Estimates from a network trained on simulations for real and hypothetical materials (not first-principles results)

ML-HSE run on ordered In0.5Ga1.5O3 (space group P-1, triclinic), Cl atom occupying an O lattice site (remark: further charges may be stable) finished: donor level (+/0) below E_c = 0.02 eV
ML-r2SCAN with HSE06 band edges run on P3N5 (space group C2/c), O on N's site (remark: further charges may be stable) finished: donor level (+/0) below E_c = 2.28 eV
ML-r2SCAN with HSE06 band edges run on α-boron suboxide, H in an interstitial position (remark: further charges may be stable) finished: donor level (+/0) below E_c = 0.22 eV
ML-HSE run on sodium magnesium fluoride (space group P6_3/mmc, hexagonal), S atom occupying a F lattice site (remark: further charges may be stable) finished: donor level (+/0) below E_c = 5.75 eV
ML-HSE run on NaZnP (space group P4/nmm, tetragonal), Eu atom occupying a Na lattice site (remark: further charges may be stable) finished: donor level (+/0) below E_c = 0.42 eV
ML-HSE run on Cu2OS (space group C2/m), Re on Cu's site (remark: further charges may be stable) finished: donor level (+/0) below E_c = 0.35 eV
ML-HSE run on Ga2O3 (space group C2/m), Y on Ga's site (remark: further charges may be stable) finished: donor level (+/0) below E_c = 3.54 eV
ML-HSE run on ordered Hg0.5Cd0.5S (space group Pmn2_1, orthorhombic), H in an interstitial position (remark: further charges may be stable) finished: donor level (+/0) below E_c = 0.00 eV
ML-r2SCAN with HSE06 band edges run on Mg5ZnO6 (space group C2/m, monoclinic), Al atom occupying a Zn lattice site (remark: further charges may be stable) finished: donor level (+/0) below E_c = 0.00 eV
ML-r2SCAN with HSE06 band edges run on ordered Ga0.25Al1.75O3 (space group R-3, rhombohedral), P atom occupying a Ga lattice site (remark: further charges may be stable) finished: donor level (+/0) below E_c = 2.72 eV
ML-DD-RSH-CAM run on lutetium tantalate (space group I4_1/a, tetragonal), W atom occupying a Ta lattice site (remark: further charges may be stable) finished: donor level (+/0) below E_c = 2.58 eV
ML-r2SCAN+rVV10 with HSE06 band edges run on Ga2AlSb3 (space group I-4m2, tetragonal), O atom occupying a Sb lattice site (remark: further charges may be stable) finished: donor level (+/0) below E_c = 0.73 eV
ML-HSE run on Ag2SeO3 (space group P21/c), As on O's site (remark: further charges may be stable) finished: donor level (+/0) below E_c = 2.15 eV
ML-r2SCAN+rVV10 with HSE06 band edges run on HgAlAsTe (space group R3m, rhombohedral), Al vacancy (remark: further charges may be stable) finished: donor level (+/0) below E_c = 0.61 eV
ML-HSE run on AgCuZnSnTe4 (space group I-4, tetragonal), Sr atom occupying an Ag lattice site (remark: further charges may be stable) finished: donor level (+/0) below E_c = 0.00 eV
ML-r2SCAN with HSE06 band edges run on AlGeBO5 (space group Pnnm), interstitial O (remark: further charges may be stable) finished: donor level (+/0) below E_c = 4.56 eV